- SrMn2P2 in I4/mmm: ML-DFT-r2SCAN longitudinal speed of sound 4.64 km s⁻¹
- InV4Ni5 in P4/mmm: ML-DFT-r2SCAN cohesive energy per atom with spin-orbit coupling (SOC) 4.54 eV per atom
- CaAuGe2 in Cmcm: ML-DFT-r2SCAN volumetric mass density 7.41 g/cm^3
- Ca2Au2Sn in Immm: ML-DFT-r2SCAN imaginary dielectric function ε2 (interband only) at 1.25 eV 36.0
- Y2Ni3O8 in P63mc: ML-r²SCAN+U in-plane electron effective mass m*ab 2.07 mₑ
- Zr2V4Ni9Ir3O23 in P-1: ML-r²SCAN+U phonon free energy at 298 K 41 meV/atom
- PaPtSn in F-43m: ML-DFT-r2SCAN square of the maximum thickness-mode electromechanical coupling factor 0.56 %
- LaCu3S3 in R-3: ML-DFT-r2SCAN universal anisotropy index (5G_V/GR + KV/KR − 6) 0.77
- V2AuSc in Pmn21: ML-DFT-r2SCAN min. plasma freq. 1.44 eV
- CoNiGeY in P3m1: ML-DFT-r2SCAN N(EF) including spin-orbit coupling 0.590 per eV per atom
- Fe4Co4B3P3 in C2/c: ML-DFT-r2SCAN C12 147 GPa
- BaCa2ZrZn2CdSe8 in I-4m2: ML-r²SCAN+rVV10 and r²SCAN square of the maximum thickness-mode electromechanical coupling factor 1.46 %